Estimates, from a fitted model

Columns: ML-estimated band gap energy [electron-volts]; ML-estimated hardness [GPa]
AgK2SbTeS2: 1.67 0.96
lithium barium bismuth sulfide (LiBa2BiS4): 1.63 1.88
cesium lithium tungsten oxide (CsLi0.26W1.74O6): 3.51 4.39
BiGeO3: 2.74 4.61
titanium copper silver selenide (TiCu3.95Ag0.05Se4): 1.20 3.20
Rb2AgLaBr5.8I0.2: 3.85 0.68
GaSe0.75O0.25: 2.28 2.37
rubidium yttrium cadmium selenide (RbYCdSe3): 2.53 1.37